BiCl3·6H2O (space group P21/c) was studied in ML-r2SCAN+U+rVV10, where its average electron effective mass equals 1.77 mₑ.
Within ML-r²SCAN, Cs2Sn2PtS4O16 (space group P-1, No. 2) is found to have an average electron effective mass of 6.6 mₑ.
Within ML-r2SCAN+rVV10, Cs3NaMo2S8 (space group P-3m1) is found to have an average electron effective mass of 1.83 mₑ.
Within ML-r2SCAN+rVV10, Rb2GdScO4 (space group Imm2, No. 44) is found to have an average electron effective mass of 0.68 mₑ.
Within ML-r2SCAN+U+rVV10, CrWC2Br4O4 (space group C2) is found to have an average electron effective mass of 9.0 mₑ.
Ca2MnSnCl8 (space group P2/m, No. 10) was studied in ML-r2SCAN+U+rVV10, where its average electron effective mass equals 1.55 mₑ.
Within ML-r²SCAN, Sc2(SO3)3 (space group P2_1/c, No. 14) is found to have an average electron effective mass of 4.3 mₑ.
Within ML-r²SCAN, Fe2Ti8O19 (space group P-1) is found to have an average electron effective mass of 12.7 mₑ.
BaPbTeO6 (space group P312, No. 149) was studied in ML-r²SCAN, where its average electron effective mass equals 0.51 mₑ.
Se13H11NO (space group P-1, No. 2) was studied in ML-r2SCAN+rVV10, where its average electron effective mass equals 1.51 mₑ.
MgWF6 (space group R-3, No. 148) was studied in ML-r2SCAN+U, where its average electron effective mass equals 29 mₑ.
Ag2AsPS4 (space group P1) was studied in ML-r2SCAN+rVV10, where its average electron effective mass equals 1.02 mₑ.
Within ML-r2SCAN+rVV10, Cs2TaBr5Cl (space group I4mm, No. 107) is found to have an average electron effective mass of 2.09 mₑ.
SrV2(P2O7)2 (space group P-1, No. 2) was studied in ML-r2SCAN+U, where its average electron effective mass equals 19.3 mₑ.
Within ML-r2SCAN+U, ZnNiVO(PO4)2 (space group Pnma, No. 62) is found to have an average electron effective mass of 10.6 mₑ.
Li2KAsO4 (space group I-42m) was studied in ML-r²SCAN, where its average electron effective mass equals 0.53 mₑ.
PH18C16N5O7 (space group P-1, No. 2) was studied in ML-r2SCAN+rVV10, where its average electron effective mass equals 9.1 mₑ.
NaMoIO6 (space group P312, No. 149) was studied in ML-r²SCAN, where its average electron effective mass equals 1.73 mₑ.
MnNb2Sb4P2WO24 (space group P-1, No. 2) was studied in ML-r2SCAN+U, where its average electron effective mass equals 1.47 mₑ.
Mg2CdSSe2 (space group Cmc2_1, No. 36) was studied in ML-r2SCAN+rVV10, where its average electron effective mass equals 0.223 mₑ.
Tl2PuI4Br2 (space group C2/m, No. 12) was studied in ML-r2SCAN+rVV10, where its average electron effective mass equals 9.9 mₑ.
PbHfBr6 (space group P-31c, No. 163) was studied in ML-r2SCAN+rVV10, where its average electron effective mass equals 3.6 mₑ.
Mg2Zr3O8 (space group P6_3mc, No. 186) was studied in ML-r²SCAN, where its average electron effective mass equals 2.13 mₑ.
Within ML-r²SCAN, YZrNbO6 (space group P2/c, No. 13) is found to have an average electron effective mass of 3.4 mₑ.